Approximate values: calculated results with some random noise added.

Note that the approximate HSE06 metastable E_CBM - E(+1/0) for a nearest-neighbor Zn_Ga–Va_P pair in zinc-blende GaP (F-43m) is 1.96 eV.
The approximate HSE06 metastable E_CBM - E(+5/+4) for a nearest-neighbor N_O–F_i pair in m-ZrO2 (remark: N_O–F_i(+4) can rearrange into a lower defect; the host may rearrange around N_O–F_i(+4); N_O–F_i can rearrange into a lower defect) is about 4.30 eV.
Result for a nearest-neighbor Be_Al–Ge_Al pair in wurtzite AlN (P63mc), approximate HSE06 level, metastable E_CBM - E(-1/-2): 0.87 eV.
The approximate HSE06 value of the metastable E_CBM - E(0/-1) for Sr on Hf's site next to Sr on Hf's site in monoclinic HfO2 (P21/c) (remark: the host may rearrange around Sr_Hf–Sr_Hf(0)) is 3.90 eV.
Using approximate HSE06, we find that the metastable E_CBM - E(+4/+3) for a nearest-neighbor N_O–H_i pair in sapphire (Al2O3) (remark: N_O–H_i(+4) may not be converged; the host may rearrange around N_O–H_i(+4)) is 7.60 eV.
Entry for a nearest-neighbor O_As–Te_As pair in cubic GaAs: approximate HSE06 metastable E_CBM - E(+2/+1) = about 0.19 eV.
In this work, the metastable E_CBM - E(-1/-2) for a nearest-neighbor Mg_Ti–Mg_Ti pair in rutile TiO2 (P42/mnm) (remark: sensitive to the host's soft mode) at the approximate HSE06 level is 3.2 eV.
This section concerns the F_O defect in hafnon (HfSiO4) (remark: the host may rearrange around F_O(-1)), whose metastable E_CBM - E(0/-1) in approximate HSE06 is 2.2 eV.
When Ge on Si's site next to interstitial O in 4H-SiC (P63mc) is treated with approximate HSE06, the metastable E_CBM - E(-1/-2) is about 2.04 eV.
Applied to C on O's site next to Ca on Hf's site in monoclinic HfO2 (P21/c), approximate HSE06 gives the metastable E_CBM - E(-2/-3) as about 1.94 eV.
The short answer is that the approximate HSE06 metastable E_CBM - E(+4/+3) for a nearest-neighbor C_O–Sr_Hf pair in orthorhombic HfO2 (Pca21) (remark: C_O–Sr_Hf(+4) has rearranged away from the named sites; C_O–Sr_Hf(+4) may not be converged) is 2.36 eV.
System: a nearest-neighbor Li_Mg–N_O pair in B1 MgO; functional: approximate HSE06; metastable E_CBM - E(+1/0): 5.75 eV.
For a system consisting of a nearest-neighbor Br_Te–Va_Cd pair in zinc-blende CdTe, the approximate HSE06 metastable E_CBM - E(+1/0) is 0.84 eV.
The approximate HSE06 number for the metastable E_CBM - E(+2/+1) of a nearest-neighbor Sn_Si–Si_i pair in diamond cubic Si is 0.20 eV.
Density functional theory with approximate HSE06 puts the metastable E_CBM - E(+2/+1) for a nearest-neighbor F_O–H_i pair in ferroelectric orthorhombic HfO2 at 0.7 eV.
Here the metastable E_CBM - E(0/-1) for a nearest-neighbor F_O–Va_O pair in A-type La2O3 is given by approximate HSE06 as about 0.24 eV.
Property: metastable E_CBM - E(-1/-2); system: N on O's site next to a vacancy of Ga in InGaZnO4 (P2/m, an ordered alloy); approximate HSE06 value: about -0.32 eV.
The approximate HSE06 number for the metastable E_CBM - E(-2/-3) of a nearest-neighbor O_i–O_i pair in monoclinic HfO2 (P21/c) is about 2.30 eV.
